Surrogate-model predictions

{"formula": "Cu(111) (Fm-3m)/Pt6Si5(001) (P21/m)", "xc": "ML-r²SCAN+rVV10", "separation work [J m⁻²]": 3.3}
{"formula": "NbAs(101) (I41md)/Ni3Sn4(001) (C2/m)", "xc": "ML-r²SCAN+rVV10", "separation work [J m⁻²]": 2.2}
{"formula": "I4/mmm In(101) on I41md NbP(103)", "xc": "ML-r²SCAN+rVV10", "separation work [J m⁻²]": 1.4}
{"formula": "P6/mmm La10Si8O3(10-10) on Pm-3m TbHg(111)", "xc": "ML-r²SCAN+rVV10", "separation work [J m⁻²]": 2}
{"formula": "TaN(100) (Fm-3m)/MgTa2O6(100) (P42/mnm)", "xc": "ML-r²SCAN+rVV10", "remark": "this method failed a lab check: work of separation", "separation work [J m⁻²]": 2.1}
{"formula": "NiSi2(111) (Fm-3m)/CaCO3(0001) (R-3c)", "xc": "ML-r²SCAN+rVV10", "remark": "this method failed a lab check: work of separation", "separation work [J m⁻²]": 0.6}
{"formula": "FePt(101) (P4/mmm)/NiGe(011) (Pnma)", "xc": "ML-r²SCAN+rVV10", "separation work [J m⁻²]": 2.5}
{"formula": "Im-3m W(100) on R-3m Bi2Te3(0001)", "xc": "ML-r²SCAN+rVV10", "remark": "this method failed a lab check: work of separation", "separation work [J m⁻²]": 2.2}
{"formula": "Ag(111) (Fm-3m)/PdSe2(001) (Pbca)", "xc": "ML-r²SCAN+rVV10", "remark": "this method failed a lab check: work of separation", "separation work [J m⁻²]": 0.9}
{"formula": "AgGaSe2(101) (I-42d)/AcOBr(001) (P4/nmm)", "xc": "ML-r²SCAN+rVV10", "separation work [J m⁻²]": 0.2}
{"formula": "NdSb(100) (Fm-3m)/CdTe(110) (F-43m)", "xc": "ML-r²SCAN+rVV10", "remark": "this method failed a lab check: work of separation", "separation work [J m⁻²]": 0.6}
{"formula": "WC(10-11) (P-6m2)/Sr2Sn(001) (Pnma)", "xc": "ML-r²SCAN+rVV10", "remark": "this method failed a lab check: work of separation", "separation work [J m⁻²]": 1.8}
{"formula": "Cu2CdSnS4(001) (I-42m)/Sr3Sn2O7(100) (Cmcm)", "xc": "ML-r²SCAN+rVV10", "separation work [J m⁻²]": 0.7}
{"formula": "RuO2(110) (P42/mnm)/Co(111) (Fm-3m)", "xc": "ML-r²SCAN+rVV10", "separation work [J m⁻²]": 2.5}
{"formula": "PrB6(111) (Pm-3m)/NdGa2(10-11) (P6/mmm)", "xc": "ML-r²SCAN+rVV10", "separation work [J m⁻²]": 1.7}
{"formula": "Hf3Al3C5(0001) (P63/mmc)/ZrTe2(0001) (P-3m1)", "xc": "ML-r²SCAN+rVV10", "separation work [J m⁻²]": 1.2}